Estimates for ideal, clean interfaces

With ML-estimated r²SCAN+rVV10, we obtain for a film of face-centered cubic Au(110) on hexagonal Tc(10-10) a work of separation (WoS) of 3.3 J/m2.

With ML-estimated r²SCAN+rVV10, we obtain for P63/mmc RhTe(10-10) on Fddd Ag2SO4(011) (remark: this method failed a lab check: work of separation) a work of separation (WoS) of 0.7 J/m2.

Calculations on a film of hexagonal NbN(10-10) on orthorhombic Pd7Se4(010) with ML-estimated r²SCAN+rVV10 yield a work of separation (WoS) of 1.4 J/m2.

With ML-estimated r²SCAN+rVV10, we obtain for a film of hexagonal ScB2(0001) on trigonal Ta2C(01-11) a work of separation (WoS) of 5.3 J/m2.